Surrogate-model predictions

ML-r2SCAN predicts that germanium-vacancy-assisted migration of germanium-site barium in diamond-cubic germanium (Fd-3m) (q=-2) has a migration barrier of 1.99 eV.
surrogate HSE06 gives Nb on Si's site next to interstitial H in 4H-SiC (P63mc) a binding energy E_b (neutral pair from neutral constituents, positive if bound) of 2.1 eV.
ML-predicted HSE06 gives an interstitial vanadium atom complexed with a substitutional carbon impurity at the oxygen site in anatase titania (I41/amd) (remark: shallow levels aren't counted) a charge-state transition level (7+/6+) referenced to the VBM of 2.29 eV.
ML-HSE06 predicts that a substitutional hafnium impurity at the silicon site complexed with a substitutional arsenic impurity at the silicon site (Hf(Si)–As(Si)) in low quartz (silicon dioxide) has a binding energy E_b ((As(Si)–Hf(Si))[+] from As(Si)[+] + Hf(Si)[0], positive if bound) of 0.26 eV.
surrogate HSE06 gives Re on Mo's site next to W on Mo's site in 2H-MoS2 (P63/mmc) (remark: shallow levels aren't counted) a charge-state transition level (+/0) referenced to the VBM of 0.98 eV.
estimated HSE06 predicts that a substitutional yttrium impurity at the tin site complexed with a substitutional antimony impurity at the tin site (Y(Sn)–Sb(Sn)) in rutile stannic oxide (P42/mnm) has a binding energy E_b ((Sb(Sn)–Y(Sn))[+] from Sb(Sn)[+] + Y(Sn)[0], positive if bound) of 0.27 eV.
surrogate HSE06 gives As on O's site next to a vacancy of O in θ-Al2O3 (C2/m) (remark: shallow levels aren't counted) a charge-state transition level (4+/3+) under the CBM of 6.28 eV.
ML-r2SCAN predicts that interstitial niobium (Nb(i)) diffusion in rock-salt magnesia (Fm-3m) (q=+1) has a migration barrier of 0.86 eV.
ML-estimated HSE06 predicts that Ga on Al's site next to Mg on Al's site in rhombohedral LaAlO3 (R-3c) has a binding energy E_b ((Ga(Al)–Mg(Al))[−] from Ga(Al)[0] + Mg(Al)[−], positive if bound) of 0.02 eV.
estimated HSE06 predicts that an interstitial vanadium atom complexed with an interstitial nickel atom in β-gallia (C2/m) (remark: shallow levels aren't counted) has a charge-state transition level (5+/4+) referenced to the VBM of 1.44 eV.
ML-HSE06 gives interstitial molybdenum (Mo(i)) diffusion in zinc-blende gallium(III) antimonide (F-43m) (q=+1) a migration barrier of 1.06 eV.
surrogate HSE06 gives a hafnium interstitial complexed with a substitutional cadmium impurity at the hafnium site (Hf(i)–Cd(Hf)) in monoclinic hafnium dioxide a binding energy E_b ((Cd(Hf)–Hf(i))[2+] from Cd(Hf)[2−] + Hf(i)[4+], positive if bound) of 2.96 eV.
ML-r2SCAN predicts that interstitial titanium (Ti(i)) diffusion in β-trisilicon tetranitride (P63/m) (q=+4) has a migration barrier of 0.5 eV.
estimated HSE06 predicts that an interstitial iron atom complexed with an interstitial cobalt atom (Fe(i)–Co(i)) in elemental silicon-I has a binding energy E_b ((Co(i)–Fe(i))[0] from Co(i)[0] + Fe(i)[0], positive if bound) of 0.34 eV.
ML-predicted HSE06 gives Al on Sn's site next to Y on Sn's site in alpha-SnO (P4/nmm) a binding energy E_b ((Al(Sn)–Y(Sn))[0] from Al(Sn)[−] + Y(Sn)[+], positive if bound) of 0.34 eV.
ML-r2SCAN predicts that Cr migration by the interstitial mechanism in WS2 (P63/mmc) (bulk 2H, charge +1) has a migration barrier of 1.01 eV.
ML-estimated r2SCAN gives Cu migration by the interstitial mechanism in LiTaO3 (R3c) (rhombohedral, charge 0) a migration barrier of 0.76 eV.
ML-r2SCAN predicts that interstitial phosphorus (P(i)) diffusion in cuprite dicopper oxide (Pn-3m) (q=+3) has a migration barrier of 1.03 eV.
ML-estimated HSE06 gives Si on Zr's site next to interstitial Mn in HfZrO4 (Pc) (an ordered alloy) (remark: shallow levels aren't counted) a charge-state transition level (3+/2+) referenced to the VBM of 2.36 eV.
ML-predicted HSE06 gives an interstitial hydrogen atom complexed with a substitutional molybdenum impurity at the zinc site (H(i)–Mo(Zn)) in zinc-blende ZnSe (remark: shallow levels aren't counted) a charge-state transition level (+/0) referenced to the VBM of 1.58 eV.
ML-predicted HSE06 gives an interstitial chromium atom complexed with a substitutional phosphorus impurity at the oxygen site (Cr(i)–P(O)) in rutile germanium oxide (remark: shallow levels aren't counted) a charge-state transition level (5+/4+) under the CBM of 3.28 eV.
estimated HSE06 predicts that a substitutional silicon impurity at the oxygen site complexed with a substitutional hafnium impurity at the indium site (Si(O)–Hf(In)) in InGaZnO4 (indium gallium zinc oxide) (P2/m) (an ordered alloy) has a binding energy E_b ((Hf(In)–Si(O))[0] from Hf(In)[+] + Si(O)[−], positive if bound) of 0.48 eV.
ML-predicted HSE06 gives a substitutional silicon impurity at the oxygen site complexed with a substitutional fluorine impurity at the oxygen site (Si(O)–F(O)) in baddeleyite (zirconium oxide) (remark: shallow levels aren't counted) a charge-state transition level (+/−) under the CBM of 2.13 eV.
ML-estimated HSE06 predicts that Lu migration by the interstitial mechanism in La2O3 (P-3m1) (hexagonal, charge +1) has a migration barrier of 1.27 eV.